Estimates, from a fitted model

Table. ML-estimated a-axis length [Å].
Ca5Zn4Yb8O21 (I4/m, #87) 7.10
Zr3Cu4Ge2 (P-62m, #189) 6.51
LaIr1.3Si0.7 (I41md) 5.919
Nb4N4.57I0.03O0.48 (I4/m) 7.01
TiZn0.79Ga2.21 (Pm-3m, #221) 3.998
Pb0.38Ba0.02Ca0.3Sr0.3MoO4 (I41/a, #88) 5.362
ScGa4Mo2 (I4/mmm, #139) 7.26
Mn1.07H2.93Nb (Pm-3m, #221) 3.564
K5NiP2 (P63/mmc, #194) 5.521
Ba3MnON2 (P4/mmm, #123) 5.832
Ga5Mg3 (P-4n2, #118) 7.61
Ba0.5Na0.5Fe2P2 (I4/mmm) 3.760
TlBaCl3 (Pm-3m) 5.066
Ca2Co2NiSe2S2 (I4/mmm, #139) 4.163
Ba2SrTeSe6 (Fm-3m) 9.21
K1.5Na0.5MgC2O6 (R-3m, #166) 5.986
Sr0.05Ca0.95Co1.88As2 (I4/mmm, #139) 4.011
Na6ZnS4 (P63mc, #186) 8.75
Sr3Al2C3O12 (Ia-3d, #230) 10.11
Ag2CaGeS4 (I-42m, #121) 6.61
AlIn3FeS7 (P63, #173) 9.07
TiV0.1Pd0.9F6.5 (Pm-3m, #221) 5.238
TiRu3 (Pm-3m, #221) 3.549
Rb2VGe3O9 (P-3c1, #165) 8.61
BaSiSeO6 (P312, #149) 5.091
NaLaO2 (R-3m, #166) 3.805
Ce2.85La0.15Pt0.1Sc1.6Se7 (P63) 9.82
RbTeO3 (Im-3, #204) 7.04
LuBi2O4 (R-3m, #166) 7.18
Co2NiSe4 (Fd-3m, #227) 9.07
Nb2Mg0.04Sn0.96C (P63/mmc) 3.226